Estimated by a model fitted to DFT

ML-hybrid DFT (HSE06) predicts that a pair made of Ni at the Ga position and P at the Ga position in wurtzite GaN (P6₃mc, No. 186) (remark: shallow levels aren't counted) has a double donor level (+1/+2) above Ev of 0.08 eV.
surrogate hybrid DFT (HSE06) gives a pair made of Cl at the C position and O at the C position in 4H-SiC an Eb (Cl_{C}⁺³ + O_{C}⁺² ⇌ (Cl_{C}-O_{C})⁺⁵, > 0 is attractive) of -2.2 eV.